formula, space group, functional, conduction-band effective mass [m₀]
NiAsSe3, C2/m, ML-r²SCAN+rVV10, 1.0
Ti2Sn3O10, Cmmm, ML-r2SCAN, 1.6